Learned estimates of DFT results for possibly hypothetical materials.

- Eu3Ho4Bi4Ru (P2/m): ML-r²SCAN shear modulus G 29.3 GPa
- caesium hydride (CsH) (No. 216): ML-r²SCAN shear modulus G 5.4 GPa
- Rb2Pt2In (P-3m1): ML-r²SCAN+rVV10 shear modulus G 7.6 GPa
- Ho10Nb5Al9Sn3 (P63/mcm): ML-r²SCAN shear modulus G 59 GPa
- AuAl4 (No. 125): ML-r²SCAN shear modulus G 33.6 GPa
- La2PdTe2 (P63/mmc): ML-r²SCAN+rVV10 shear modulus G 24.5 GPa
- Ni3Ca2TeO8 (No. 212): ML-r²SCAN+U shear modulus G 43.8 GPa
- Pd2YSrSi2 (No. 164): ML-r²SCAN shear modulus G 32.9 GPa
- Sr6Sb12Rh7Au9 (No. 12): ML-r²SCAN+rVV10 shear modulus G 28.6 GPa
- CuLi2GeSe4 (No. 121): ML-r²SCAN+rVV10 shear modulus G 12.0 GPa
- ZnRu2Y3 (No. 123): ML-r²SCAN shear modulus G 42.9 GPa
- Ca5Hg (No. 123): ML-r²SCAN+rVV10 shear modulus G 12.0 GPa
- PtHfO4 (P21212): ML-r²SCAN shear modulus G 88 GPa
- In2LiAsSSe (No. 115): ML-r²SCAN+rVV10 shear modulus G 18.8 GPa
- Yb4Hf8CdGa3Se24 (C2/m): ML-r²SCAN shear modulus G 19.9 GPa
- Mg3Rh2 (No. 166): ML-r²SCAN shear modulus G 48.9 GPa